Output of a DFT surrogate for known or invented materials.

- TaZr₁₅Si₁₆ [Cm]: ML-r²SCAN shear modulus 95 GPa